Within ML-r²SCAN, Pt4CuTa [P2/m] is found to have a resistivity times mean free path of 11.7 ×10⁻¹⁶ Ω m².

the barium sulfide Ba6S5 [C2/m] was studied in ML-r²SCAN+rVV10, where its resistivity times mean free path equals 47.0 ×10⁻¹⁶ Ω m².

La2Zn6Ga3 [P-62m] was studied in ML-r²SCAN, where its resistivity times mean free path equals 20.4 ×10⁻¹⁶ Ω m².

Within ML-r²SCAN, Dy3Al11 intermetallic [Immm] is found to have a resistivity times mean free path of 22.8 ×10⁻¹⁶ Ω m².

Within ML-r²SCAN, AlPb5 intermetallic [Cmmm] is found to have a resistivity times mean free path of 10.9 ×10⁻¹⁶ Ω m².

Cu2AgIn intermetallic [Fm-3m] was studied in ML-r²SCAN, where its resistivity times mean free path equals 8.1 ×10⁻¹⁶ Ω m².

Ag6F12P [R-3] was studied in ML-r²SCAN, where its resistivity times mean free path equals 161 ×10⁻¹⁶ Ω m².

NpAu2Si2 [I4/mmm] was studied in ML-r²SCAN, where its resistivity times mean free path equals 22.1 ×10⁻¹⁶ Ω m².

Y4AgIn3 intermetallic [P4/mmm] was studied in ML-r²SCAN, where its resistivity times mean free path equals 22.0 ×10⁻¹⁶ Ω m².

Ba2LaYZn4Sb4 [P63mc] was studied in ML-r²SCAN+rVV10, where its resistivity times mean free path equals 67 ×10⁻¹⁶ Ω m².

V3AuZn2 [P4/mmm] was studied in ML-r²SCAN, where its resistivity times mean free path equals 14.7 ×10⁻¹⁶ Ω m².

TiMoRh6 intermetallic [P-6m2] was studied in ML-r²SCAN, where its resistivity times mean free path equals 10.3 ×10⁻¹⁶ Ω m².

Within ML-r²SCAN, HgIr3RhSi7 [Cmmm] is found to have a resistivity times mean free path of 22.3 ×10⁻¹⁶ Ω m².

Within ML-r²SCAN, Mn12Be3Pd5Au3 intermetallic [P4/mbm] is found to have a resistivity times mean free path of 23.1 ×10⁻¹⁶ Ω m².

Within ML-r²SCAN, Pd2Ru3Ga intermetallic [P4/mmm] is found to have a resistivity times mean free path of 7.6 ×10⁻¹⁶ Ω m².

Within ML-r²SCAN, ScNbSi [P63/mmc] is found to have a resistivity times mean free path of 26.6 ×10⁻¹⁶ Ω m².

Within ML-r²SCAN, Ca2PtGa7 [P-4m2] is found to have a resistivity times mean free path of 16.2 ×10⁻¹⁶ Ω m².

Co23OsPt8 intermetallic [Amm2] was studied in ML-r²SCAN, where its resistivity times mean free path equals 12.4 ×10⁻¹⁶ Ω m².

Bi3Sb2 [Cm] was studied in ML-r²SCAN+rVV10, where its resistivity times mean free path equals 390 ×10⁻¹⁶ Ω m².

Within ML-r²SCAN, B2N3Zr2 [Pnnm] is found to have a resistivity times mean free path of 22.0 ×10⁻¹⁶ Ω m².

Within ML-r²SCAN, Ge2PbRhSr [Pmmm] is found to have a resistivity times mean free path of 20.2 ×10⁻¹⁶ Ω m².

Within ML-r²SCAN, U6Bi3B2Mo5P4 [P63/mmc] is found to have a resistivity times mean free path of 40.4 ×10⁻¹⁶ Ω m².

Within ML-r²SCAN, EuTi15Co2Sb5 [P4/mmm] is found to have a resistivity times mean free path of 25.7 ×10⁻¹⁶ Ω m².

Ag4Au6Ga2Mg3Pd3 [Cmcm] was studied in ML-r²SCAN, where its resistivity times mean free path equals 15.0 ×10⁻¹⁶ Ω m².

Within ML-r²SCAN, Cu2In3 intermetallic [P-3m1] is found to have a resistivity times mean free path of 12.1 ×10⁻¹⁶ Ω m².

Ni3PtAu3 intermetallic [C2/m] was studied in ML-r²SCAN, where its resistivity times mean free path equals 12.0 ×10⁻¹⁶ Ω m².

AgGa2La3Pt4Sn3 [I4/mmm] was studied in ML-r²SCAN, where its resistivity times mean free path equals 17.0 ×10⁻¹⁶ Ω m².

Within ML-r²SCAN, the copper magnesium tin sulfide CuMgSnS4 [Imma] is found to have a resistivity times mean free path of 34.3 ×10⁻¹⁶ Ω m².

B3Co6P2Rh4 [Cm] was studied in ML-r²SCAN, where its resistivity times mean free path equals 21.0 ×10⁻¹⁶ Ω m².

the barium tantalum vanadium arsenide BaTaVAs2 [Cmcm] was studied in ML-r²SCAN, where its resistivity times mean free path equals 36.9 ×10⁻¹⁶ Ω m².

Within ML-r²SCAN, LaScRu2Os2 intermetallic [P-3m1] is found to have a resistivity times mean free path of 13.3 ×10⁻¹⁶ Ω m².

Ge2Pd6Sb [P-62m] was studied in ML-r²SCAN, where its resistivity times mean free path equals 19.4 ×10⁻¹⁶ Ω m².